Estimates, from a fitted model

ML-estimated band gap [electron volts]
AgLu(VO$_3$)$_2$ | 1.1
Cu$_{1.01}$Ga$_{0.9}$Se$_{1.99}$ | 1.6
Ag$_2$S$_{0.99}$Se$_{0.01}$ | 1.0
C2/m Al$_{1.9}$Fe$_{0.1}$O$_3$ | 4.6
As3K4SbSe7 | 1.6
VAg$_3$Se$_4$ | 1.1
Nb$_3$O$_8$ | 3.3
Rb$_5$GaO$_4$ | 3.2
K$_3$PrP$_2$S$_8$ | 3.2
ordered NaGaSe$_{0.5}$Te$_{1.5}$ | 1.6
RbCeP$_4$O$_{12}$ | 4.3
Ho$_{3.7}$La$_{0.3}$Ti$_3$O$_{12}$ | 3.8
CsTb2CuSe4 | 1.6
TbCuTe$_2$O$_8$ | 2.6
Ni$_{0.92}$Co$_{0.08}$WO$_4$ | 2.8
CeTm$_{0.4}$Er$_{0.6}$S$_3$ | 1.2
Si$_{0.05}$As$_{0.95}$S | 2.3
carbon diselenide | 3.1
Zn$_{0.2}$Mg$_{0.8}$Ga$_2$O$_4$ | 5.2
Fd$\bar{3}$m Si$_{0.068}$Ge$_{0.5496}$Ga$_{0.3664}$Sn$_{0.016}$ | 0.74
FeInSe | 0.57
PdSe0.95O0.05 | 0.44
Cmce P$_{0.9}$As$_{0.1}$ | 0.25
Ba$_2$YBiTe$_5$ | 1.0
CaSnO$_2$ | 2.6
Li$_3$BrO$_{0.94}$N$_{0.06}$ | 5.1
Ba$_3$Ho$_2$As$_4$S$_{16}$ | 2.5
Cs$_2$NaScF$_6$ | 9.2
Cs2In0.85Cr0.15AgBr6 | 2.1
Eu$_2$S$_3$ | 1.7
InCu2GeTe4 | 0.72
BaLi2SnTe4 | 1.1